Rough figures, taken from calculations and perturbed at random

When the interstitial Mn atom carrying total charge 0 in BN [P63/mmc] (hexagonal, unpaired electrons: 3) is calculated with approximate r2SCAN, the migration barrier (within the (0 0 1) plane) is 0.19 eV.
When a nearest-neighbor pair of a Zr atom occupying a Hf site and Si on the Hf site in m-HfO2 is calculated with approximate HSE06, the binding energy at E_F = the host's own trapped hole's level is 0.15 eV.
We ran approximate HSE06 on the Ga_Ge-Si_Ge pair in germanium and found that its binding energy in the neutral charge state is 0.53 eV.
We ran approximate HSE06 on an empty O lattice site immediately neighbouring N at a site normally held by O in β-Ga2O3 and found that its stabilization energy of the pair in N_O(-1) + v_O(+2) → N_O–v_O(+1) is 1 eV.
When Hf on Al's site next to Zr on Al's site in sapphire (Al2O3) is calculated with approximate HSE06, the energy released by the reaction Hf_Al(+1) + Zr_Al(+1) → Hf_Al–Zr_Al(+2) is -0.52 eV.
We ran approximate HSE06 on F at an O site beside an Al atom occupying a Hf site in HfZrO4 [Pc] (an ordered alloy) and found that its -1/-2 charge-state transition energy above the VBM is 5.63 eV.
We ran approximate HSE06 on a zirconium atom occupying an yttrium site in cubic Y2O3 [Ia-3] and found that its transition level above valence band (0/-1) is 5.3 eV.
We ran approximate HSE06 on a complex of La substituting for Hf and substitutional La on the Hf sublattice in hafnon, HfSiO4 and found that its -1/-2 transition level relative to the CBM (downward) is 6.1 eV.